These calculated values have been blurred a little, so none is exact.

Result for an interstitial Li atom at the Si0.75Ge0.25-on-Si(001) interface (1.69×10¹⁴ cm⁻²) (remark: the alloy is an ordered stand-in), approximate HSE06 level, dopant segregation energy (interface minus Si bulk): about -0.1 eV.
Within approximate r2SCAN, the dopant segregation energy (interface minus Si bulk) for Na as an interstitial at the interface of Si0.75Ge0.25 on Si(110) (1.19×10¹⁴ per cm²) (remark: the alloy is an ordered stand-in) comes to about -0.2 eV.
The value we adopt for the approximate r2SCAN bulk-to-interface segregation energy ΔE_seg (Si0.5Ge0.5 bulk reference) of substitutional Tl on Ge or Si sites at the Si0.5Ge0.5/Si(110) interface (1.19×10¹⁴ cm⁻²) (remark: the alloy is an ordered stand-in) is about 0.00 eV.
Approximate r2SCAN | substitutional Al on Ge or Si sites at the Si0.5Ge0.5/Si(111) interface (1.95×10¹⁴ cm⁻²) (remark: the alloy is an ordered stand-in) | bulk-to-interface segregation energy ΔE_seg (Si0.5Ge0.5 bulk reference) | about 0.01 eV
In this work, the bulk-to-interface segregation energy ΔE_seg (GaSb bulk reference) for substitutional B on the Ga site at the InAs/GaSb(001) interface (1.33×10¹⁴ cm⁻²) at the approximate r2SCAN level is about 0.02 eV.
Going by approximate HSE06, the dopant segregation energy (interface minus Ge bulk) for Al_Ge at the GaAs/Ge(001) heterointerface (1.55×10¹⁴ cm⁻²) should be -0.7 eV.
Next is substitutional Se on the As site at the Al0.25Ga0.75As/GaAs(001) interface (0.78×10¹⁴ cm⁻²), where approximate r2SCAN puts the bulk-to-interface segregation energy ΔE_seg (Al0.25Ga0.75As bulk reference) at -0.03 eV.
In approximate HSE06, the dopant segregation energy (interface minus Si bulk) associated with interstitial F at the Si/Si0.75Ge0.25(001) interface (1.66×10¹⁴ cm⁻²) (remark: the alloy is an ordered stand-in) is -0.12 eV.
The approximate HSE06 prediction for the bulk-to-interface segregation energy ΔE_seg (Si0.75Ge0.25 bulk reference) of Sn in place of Ge or Si at the interface of Si0.75Ge0.25 on Si(110) (1.19×10¹⁴ per cm²) (remark: the alloy is an ordered stand-in) is about -0.07 eV.
According to approximate r2SCAN, the dopant segregation energy (interface minus Si bulk) for C_Ge or C_Si at the interface between Si and the Si0.75Ge0.25(001) substrate (0.41×10¹⁴ cm⁻²) (remark: the alloy is an ordered stand-in) equals about -0.05 eV.
Density functional theory with approximate r2SCAN puts the bulk-to-interface segregation energy ΔE_seg (InP bulk reference) for Te in place of As or P at the interface of In0.5Al0.5As on InP(001) (0.72×10¹⁴ per cm²) at 0.04 eV.
